Approximate values from a learned model for materials that may not exist (not calculations)

With ML-r²SCAN+rVV10, we obtain for amorphous ZrZnBiOx (Zr:Zn:Bi = 68:24:8) (remark: a learned potential made the glass) a modulus of elasticity of 121 GPa.

With ML-r²SCAN+rVV10, we obtain for amorphous Ge–Si–Se–S (26 at.% Ge, 36 at.% Si, 20 at.% Se and 18 at.% S) (remark: a learned potential made the glass) a modulus of elasticity of 49 GPa.

Calculations on amorphous W–Zr–Al–Ta (41 at.% W, 23 at.% Zr, 19 at.% Al and 17 at.% Ta) with ML-DFT-r2SCAN (remark: a learned potential made the glass; the modulus is about 15% above a fully relaxed glass's) yield a modulus of elasticity of 144 GPa.

With ML-r²SCAN+rVV10, we obtain for amorphous Si-Te-Sn-O-N (cation ratio Si:Te:Sn = 60:27:13, N/(N+O) = 0.49) (remark: a learned potential made the glass) a modulus of elasticity of 112 GPa.

With ML-r²SCAN+rVV10, we obtain for amorphous nitrogen (2.869 g/cc) (remark: a learned potential made the glass) a modulus of elasticity of 313 GPa.

With ML-r²SCAN+rVV10, we obtain for amorphous Y–Co–H (83 at.% Y, 10 at.% Co and 7 at.% H, 3.199 g/cc) (remark: a learned potential made the glass) a modulus of elasticity of 89 GPa.

With ML-r²SCAN+rVV10, we obtain for amorphous Sn-Ga-In-O (cation ratio Sn:Ga:In = 77:18:5) (remark: a learned potential made the glass) a modulus of elasticity of 129 GPa.

Calculations on amorphous hafnium zirconium silicon oxide (Zr/(Hf+Zr+Si) = 0.2, Si/(Hf+Zr+Si) = 0.07) with ML-r²SCAN+rVV10 (remark: a learned potential made the glass) yield a modulus of elasticity of 143 GPa.

With ML-r²SCAN+rVV10, we obtain for amorphous Sb69Se31 (remark: a learned potential made the glass) a modulus of elasticity of 27 GPa.

With ML-r²SCAN+rVV10, we obtain for amorphous Ge–Sb–Te (23 at.% Ge, 24 at.% Sb and 53 at.% Te) (remark: a learned potential made the glass) a modulus of elasticity of 24 GPa.

Calculations on amorphous NbBSiOx (Nb:B:Si = 55:38:7) with ML-r²SCAN+rVV10 (remark: a learned potential made the glass) yield a modulus of elasticity of 56 GPa.

Calculations on amorphous WPbZrOx (W:Pb:Zr = 54:25:21) with ML-r²SCAN+rVV10 (remark: a learned potential made the glass) yield a modulus of elasticity of 41 GPa.

With ML-r²SCAN+rVV10, we obtain for amorphous TaLaZrTeOx (Ta:La:Zr:Te = 61:23:10:6) (remark: a learned potential made the glass) a modulus of elasticity of 87 GPa.

Calculations on amorphous WLaOx (W:La = 55:45) with ML-r²SCAN+rVV10 (remark: a learned potential made the glass) yield a modulus of elasticity of 50 GPa.

With ML-DFT-r2SCAN, we obtain for amorphous Zr–La–Al (45 at.% Zr, 41 at.% La and 14 at.% Al) (remark: a learned potential made the glass; the modulus is about 15% above a fully relaxed glass's) a modulus of elasticity of 43 GPa.

With ML-r²SCAN+rVV10, we obtain for amorphous NbZrOx (Nb:Zr = 64:36) (remark: a learned potential made the glass) a modulus of elasticity of 90 GPa.

Calculations on amorphous SrSiScAlOx (Sr:Si:Sc:Al = 58:24:12:6) with ML-r²SCAN+rVV10 (remark: a learned potential made the glass) yield a modulus of elasticity of 67 GPa.

With ML-r²SCAN+rVV10, we obtain for amorphous tantalum tin phosphorus oxide (Sn/(Ta+Sn+P) = 0.09, P/(Ta+Sn+P) = 0.08) (remark: a learned potential made the glass) a modulus of elasticity of 89 GPa.

With ML-r²SCAN+rVV10, we obtain for amorphous Si–Te–S (34 at.% Si, 49 at.% Te and 17 at.% S) (remark: a learned potential made the glass) a modulus of elasticity of 16 GPa.

Calculations on amorphous Ir–W–Co (47 at.% Ir, 32 at.% W and 21 at.% Co) with ML-DFT-r2SCAN (remark: a learned potential made the glass; the modulus is about 15% above a fully relaxed glass's) yield a modulus of elasticity of 200 GPa.

With ML-r²SCAN+rVV10, we obtain for amorphous Ge–Sb–Te (35 at.% Ge, 22 at.% Sb and 43 at.% Te) (remark: a learned potential made the glass) a modulus of elasticity of 29 GPa.

With ML-r²SCAN+rVV10, we obtain for amorphous Ge45In4Si51 (remark: a learned potential made the glass) a modulus of elasticity of 96 GPa.

With ML-r²SCAN+rVV10, we obtain for amorphous SiPCaOx (Si:P:Ca = 71:16:13) (remark: a learned potential made the glass) a modulus of elasticity of 60 GPa.

Calculations on amorphous Sn27La73 with ML-r²SCAN+rVV10 (remark: a learned potential made the glass) yield a modulus of elasticity of 38 GPa.

Calculations on amorphous hafnium tellurium germanium oxide (Te/(Hf+Te+Ge) = 0.4, Ge/(Hf+Te+Ge) = 0.16) with ML-r²SCAN+rVV10 (remark: a learned potential made the glass) yield a modulus of elasticity of 74 GPa.

Calculations on amorphous Si-Al-O-N (cation ratio Si:Al = 83:17, N/(N+O) = 0.3) with ML-r²SCAN+rVV10 (remark: a learned potential made the glass) yield a modulus of elasticity of 127 GPa.

Calculations on amorphous SiLuOx (Si:Lu = 72:28) with ML-r²SCAN+rVV10 (remark: a learned potential made the glass) yield a modulus of elasticity of 74 GPa.

Calculations on amorphous As43Ti14Te43 with ML-r²SCAN+rVV10 (remark: a learned potential made the glass) yield a modulus of elasticity of 25 GPa.

With ML-r²SCAN+rVV10, we obtain for amorphous Sn73Zr16Hf7S4 oxide (remark: a learned potential made the glass) a modulus of elasticity of 127 GPa.

With ML-r²SCAN+rVV10, we obtain for amorphous Y-Si-B-O-N (cation ratio Y:Si:B = 37:35:28, N/(N+O) = 0.26) (remark: a learned potential made the glass) a modulus of elasticity of 99 GPa.

With ML-r²SCAN+rVV10, we obtain for amorphous ZnGaOx (Zn:Ga = 69:31) (remark: a learned potential made the glass) a modulus of elasticity of 92 GPa.

With ML-r²SCAN+rVV10, we obtain for amorphous TaAlHfNbOx (Ta:Al:Hf:Nb = 64:17:10:9) (remark: a learned potential made the glass) a modulus of elasticity of 96 GPa.